Machine-learning estimates, not calculations

crystal	case	functional	remark	E(+1/-1) − E_VBM [eV]
ferroelectric orthorhombic HfO2	Y_Hf-O_i complex	ML-HSE06	shallow levels aren't counted	1.15